C9H27Si3Sn in R32 was studied in ML-r²SCAN+rVV10, where its hole mass equals 6.4 m_e. Ba2LuGaO5 in Cmc21 was studied in ML-DFT (r2SCAN), where its hole mass equals 4.1 m_e.